Learned estimates of DFT results

(061) Y₂LaB₂ surface (Cmmm, #65)
functional: ML-r2SCAN
surface energy σ: 0.99 J/m2